# Surrogate-model predictions for possibly hypothetical materials

ML-DFT (r2SCAN) predicts that the (100) surface plane of Ga2F3 in C2/m, No. 12 (from the bulk band edges) has an ionisation energy of 5.62 eV. ML-hybrid DFT (HSE06) predicts that the (001) surface of Ba2B2GeO7 in P21 (from the bulk band edges) has an ionisation energy of 6.27 eV. ML-hybrid DFT (HSE06) gives the (001) surface of Sr6Lu4Sb2Se3O12 in P-1 (from the bulk band edges) an ionisation energy of 4.84 eV. ML-hybrid DFT (HSE06) gives the (111) surface plane of WMoTl6Rb6O12 in Pca2_1, No. 29 (from the bulk band edges) an ionisation energy of 4.08 eV.